Estimates, from a fitted model

# ML-estimated room-temperature thermal conductivity [W m⁻¹ K⁻¹]; ML-estimated highest optical phonon frequency [cm⁻¹]
As₂Fe₃H₁₆S₁₆ (#12) | 1.43, 2059
Cd₀.₀₃Zn₀.₉₇Te | 7.5, 187
S₈Sb₂Se₁₂Tl₁₂Zn₉ | 0.485, 335
CuS₄Tm₂ | 1.78, 351
AlNa₅Te₄ (#60) | 0.92, 317
GaInMgTe₄ | 1.52, 258
Ga₂Se₁.₈S₀.₂O₇ | 2.03, 970
Sc2Ge2O7 | 7.2, 953
CdGeBi2 | 1.72, 187
SnTiZn | 12.1, 253
TlBi₀.₉₆Sb₀.₀₄S₂ | 0.70, 247
AlC₆Ca₂ClO₁₆ | 2.52, 1749
Zr₀.₆Mn₀.₄O₂ | 4.78, 747
Nd₃S₃Sb₄ | 10.9, 255
K(CuTe)2 | 8.3, 187
Sn0.11TePb0.89 | 1.59, 39.6